# Estimates from a network trained on simulations for possibly hypothetical materials (not first-principles results)

[an ML model of a learned potential] a-Se-Ge (33 at.% Ge, balance Se): density = 3.93 g/cm³
[an ML model of a learned potential] a-Ge-Se-Al-S (28 at.% Se, 25 at.% Al and 17 at.% S, balance Ge): density = 3.74 g/cm³
[an ML model of a learned potential] a-Se-Sc-Ge (19 at.% Sc and 13 at.% Ge, balance Se): density = 4.06 g/cm³
[an ML model of a learned potential] amorphous Sb96Y4 oxide: density = 4.41 g/cm³
[an ML model of a learned potential] a-Al-Si-Sc-O (cation ratio Al:Si:Sc = 47:42:11): density = 2.63 g/cm³
[an ML model of a learned potential] amorphous Si21Ga10Se69: density = 3.52 g/cm³
[an ML model of a learned potential] amorphous Sc38Si35Y27 oxynitride with 16% N: density = 3.86 g/cm³
[an ML model of a learned potential] a-Ta13.2Ge13.2Y9.3O46.3N18: density = 5.97 g/cm³
[an ML model of a learned potential] amorphous Si55In45 oxide: density = 3.47 g/cm³
[an ML model of a learned potential] a-C-Ge (33 at.% Ge, balance C): density = 4.00 g/cm³
[an ML model of a learned potential] a-As-Se-Sb (44 at.% Se and 6 at.% Sb, balance As): density = 4.44 g/cm³
[an ML model of a learned potential] a-As-Se-S-Sb (29 at.% Se, 19 at.% S and 8 at.% Sb, balance As): density = 4.08 g/cm³
[an ML model of a learned potential] amorphous Al53Ti30Si17 oxide: density = 3.17 g/cm³
[an ML model of a learned potential] a-Se-Ge-Te-Ga (18 at.% Ge, 17 at.% Te and 8 at.% Ga, balance Se): density = 4.44 g/cm³
[an ML model of a learned potential] a-Si24.8Mg13.9O57N4.3: density = 2.54 g/cm³
[an ML model of a learned potential] a-Mg-Al-Ti-O (cation ratio Mg:Al:Ti = 65:29:6): density = 3.00 g/cm³
[an ML model of a learned potential] a-S-As-Si (37 at.% As and 18 at.% Si, balance S): density = 2.65 g/cm³
[an ML model of a learned potential] a-Si29.4Y5.6O60.4N4.5: density = 2.71 g/cm³
[an ML model of a learned potential] amorphous Si45Al36Sr19 oxide: density = 2.89 g/cm³
[an ML model of a learned potential] a-Se-As-Ga (39 at.% As and 9 at.% Ga, balance Se): density = 4.41 g/cm³
[an ML model of a learned potential] amorphous Si38La28Sc21Ta13 oxide: density = 4.72 g/cm³
[an ML model of a learned potential] amorphous Y47Al35Si18 oxide: density = 4.00 g/cm³
[an ML model of a learned potential] a-Si-Sr-Ta-O (cation ratio Si:Sr:Ta = 85:12:3): density = 2.65 g/cm³
[an ML model of a learned potential] a-Si23.8Mg15.8O54.3N6: density = 2.60 g/cm³